These calculated values have been blurred a little, so none is exact

Formula & Case & Functional & Remark & Result \\
\hline
β-Ga2O3 & Zn-on-Ga substitution next to substitutional N on the O site & approximate HSE06 & the host may rearrange around N_O–Zn_Ga(+4) & distance of the +4/+3 level below the conduction band 3.52 eV \\
polar orthorhombic HfO2 & missing Hf atom beside a Ti_Hf substitution & approximate HSE06 & Ti_Hf–v_Hf(-4) may not be converged; Ti_Hf–v_Hf(-5) may not be converged; Ti_Hf–v_Hf can rearrange into a lower defect & -4/-5 transition level relative to the CBM (downward) 1.57 eV \\
germanium & vacant germanium site next to a fluorine atom at an interstitial site & approximate HSE06 & - & energy of the -1/-2 transition below the conduction band bottom 0.02 eV \\
crystalline InGaZnO4, with Ga and Zn ordered in rows & N on the O sublattice paired with N on the O sublattice at nearest-neighbour distance & approximate HSE06 & - & -1/-2 level below the conduction band minimum 0.61 eV \\